Predictions of a model fitted to DFT:

ML-r²SCAN+rVV10 gives amorphous Si29Se71 (remark: a learned potential made the glass) an E_form of -0.34 eV/atom. ML-r2SCAN predicts that Co–La–Ti–N glass (34 at.% Co, 26 at.% La, 25 at.% Ti and 15 at.% N) (remark: a learned potential made the glass) has an E_form of -0.43 eV/atom. ML-r²SCAN+rVV10 gives silicon-boron-carbon glass (43 at.% Si, 46 at.% B and 11 at.% C, 2.218 g/cc) (remark: a learned potential made the glass) an E_form of 0.35 eV/atom. ML-r²SCAN+rVV10 gives Ga–Ge–Sb–Se glass (18 at.% Ga, 34 at.% Ge, 17 at.% Sb and 31 at.% Se) (remark: a learned potential made the glass) an E_form of -0.14 eV/atom. ML-r²SCAN+rVV10 gives amorphous Ag27As10Se63 (remark: a learned potential made the glass) an E_form of 0.00 eV/atom. ML-r²SCAN+rVV10 gives amorphous Si55B41Na4 oxide (remark: a learned potential made the glass) an E_form of -2.79 eV/atom. ML-r²SCAN+rVV10 predicts that yttrium silicon boron oxynitride glass (Y0.4Si0.3B0.3O0.791N0.573) (remark: a learned potential made the glass) has an E_form of -2.43 eV/atom. ML-r2SCAN gives amorphous Ba58Si42 (remark: a learned potential made the glass) an E_form of -0.40 eV/atom. ML-r2SCAN predicts that Al–Cu–Nb–B glass (28 at.% Al, 26 at.% Cu, 14 at.% Nb and 32 at.% B) (remark: a learned potential made the glass) has an E_form of -0.15 eV/atom. ML-r²SCAN+rVV10 gives Ge–As–Sb–Se glass (45 at.% Ge, 10 at.% As, 6 at.% Sb and 39 at.% Se) (remark: a learned potential made the glass) an E_form of -0.06 eV/atom. ML-r2SCAN gives Al–Mo–Ni glass (55 at.% Al, 33 at.% Mo and 12 at.% Ni) (remark: a learned potential made the glass) an E_form of -0.10 eV/atom. ML-r2SCAN predicts that Mn–Ta–Si glass (61 at.% Mn, 23 at.% Ta and 16 at.% Si) (remark: a learned potential made the glass) has an E_form of 0.01 eV/atom.